Rough figures, taken from calculations and perturbed at random

{"compound": "α-aluminum oxide", "system": "Si-on-Al substitution next to an Al-site vacancy", "method": "approximate DFT-HSE06", "remark": "Si_Al–v_Al can rearrange into a lower defect; v_Al can rearrange into a lower defect", "binding energy (positive if they attract) (Si_Al(+1) + v_Al(-1) → Si_Al–v_Al(0)) [eV]": 0.83}
{"compound": "monoclinic HfO2", "space_group": "P21/c", "system": "Ca on Hf's site next to Lu on Hf's site", "method": "approximate DFT-HSE06", "binding energy (positive if they attract) (Fermi level at the conduction band's bottom) [eV]": -0.2}
{"compound": "wurtzite gallium nitride", "system": "F-on-N substitution next to a Sn-on-Ga substitution", "method": "approximate DFT-HSE06", "binding energy (positive if they attract) (between neutral defects) [eV]": 1.38}
{"compound": "diamond cubic silicon", "system": "substitutional Pt dopant next to a substitutional Te dopant", "method": "approximate DFT-HSE06", "binding energy (positive if they attract) (Pt_Si(-1) + Te_Si(+1) → Pt_Si–Te_Si(0)) [eV]": 1.9}
{"compound": "monoclinic gallium(III) oxide", "system": "Al-on-Ga substitution next to a Li-on-Ga substitution", "method": "approximate DFT-HSE06", "binding energy (positive if they attract) (Al_Ga(0) + Li_Ga(0) → Al_Ga–Li_Ga(0)) [eV]": -0.04}
{"compound": "wurtzite aluminum nitride", "space_group": "P6₃mc, No. 186", "system": "Al-vacancy-assisted migration of Al-site Mg, q=-4", "method": "approximate DFT-r2SCAN", "remark": "The guest and the vacancy have formal charges of one sign, so they may repel, and be kept together only by the definition", "migration barrier (within the (0 0 1) plane) [eV]": 2.54}
{"compound": "4H-silicon carbide", "space_group": "P6₃mc, No. 186", "system": "diffusion of interstitial Cu, q=+1", "method": "approximate DFT-r2SCAN", "migration barrier (in all three dimensions) [eV]": 1.85}
{"compound": "β-Si3N4", "space_group": "P63/m", "system": "vacancy of Si next to interstitial H", "method": "approximate DFT-HSE06", "remark": "the host may rearrange around v_Si–H_i(+1); the host may rearrange around v_Si–H_i(0)", "transition level above valence band (+1/0) [eV]": -0.05}
{"compound": "m-zirconium dioxide", "system": "Hf-on-Zr substitution next to a Ti-on-Zr substitution", "method": "approximate DFT-HSE06", "binding energy (positive if they attract) (Fermi level at mid-gap) [eV]": 0.08}
{"compound": "alpha-quartz SiO2", "space_group": "P3221", "system": "N on O's site", "method": "approximate DFT-HSE06", "transition level above valence band (+1/0) [eV]": 0.76}
{"compound": "rutile TiO2", "space_group": "P42/mnm", "system": "Mg on Ti's site next to Nb on Ti's site", "method": "approximate DFT-HSE06", "remark": "sensitive to the host's soft mode; the host may rearrange around Mg_Ti–Nb_Ti(+1)", "binding energy (positive if they attract) (Mg_Ti(0) + Nb_Ti(+1) → Mg_Ti–Nb_Ti(+1)) [eV]": 0.4}
{"compound": "MgO", "space_group": "Fm-3m", "system": "Sb migration by the interstitial mechanism, rock-salt, charge -1", "method": "approximate DFT-HSE06", "migration barrier (in all three dimensions) [eV]": 0.79}